Rough figures, taken from calculations and perturbed at random

When the Si_Hf–O_i complex in monoclinic HfO2 is calculated with approximate HSE, the (+1/0) thermodynamic transition level above the valence band edge is 1.07 eV.
We ran approximate HSE on the Al_Si–Be_Si complex in 4H-SiC [P63mc, #186] and found that its binding energy Eb (isolated defects minus complex) for Al_Si′ + Be_Si^{×} ⇌ (Al_Si–Be_Si)′ is 0.09 eV.
We ran approximate HSE on Sr on Hf's site next to Ti on Hf's site in HfZrO4 [Pc] (an ordered alloy) and found that its (−3/−4) thermodynamic transition level below the conduction band edge is 0.22 eV.